Estimates, from a fitted model

For each compound: ML-estimated band gap [eV]; ML-estimated Debye characteristic temperature [K]
InP0.96As0.04: 1.32, 301
Hg<sub>3</sub>PSe<sub>4</sub>Cl: 2.29, 141
Cs<sub>2</sub>CaAl<sub>2</sub>TeSe<sub>4</sub>: 2.90, 162
Sn<sub>4</sub>S<sub>3</sub>: 0.95, 214
Cd0.8Mg0.2Se: 2.16, 188
Rb<sub>0.03</sub>Cs<sub>0.97</sub>Si<sub>2</sub>BO<sub>6</sub>: 7.28, 494
CsNaH4C4O5: 4.01, 280
S<sub>0.92</sub>Se<sub>0.08</sub>N: 3.03, 201
Rb<sub>2</sub>TiAg<sub>2</sub>Se<sub>4</sub>: 1.90, 168
RbGaSe<sub>2</sub>: 2.71, 174
Na<sub>2</sub>AgPS<sub>4</sub>: 2.96, 237
Cs<sub>2</sub>NaFeBr<sub>6</sub>: 1.75, 144
Cs<sub>3</sub>EuBr<sub>6</sub>: 2.58, 106
Mn<sub>3</sub>Te<sub>2</sub>MoO<sub>10</sub>: 2.98, 319
Li<sub>1.98</sub>Gd<sub>0.02</sub>In<sub>2</sub>GeS<sub>6</sub>: 3.42, 267
Cs<sub>2</sub>AgBi<sub>0.3</sub>Sb<sub>0.7</sub>Cl<sub>6</sub>: 2.67, 164
Cs3TlHg6As2Br12: 2.41, 109
KMg2As0.15P2.85O10: 7.09, 546
BaMgSnS<sub>4</sub>: 2.82, 238
RbTaS3: 1.05, 195
KYTi<sub>2</sub>O<sub>6</sub>: 3.31, 593
Cs3Ag9(PS4)4: 2.72, 187
AgNd2OsO6: 1.09, 326
NaSmSe<sub>1.8</sub>O<sub>0.2</sub>: 2.73, 242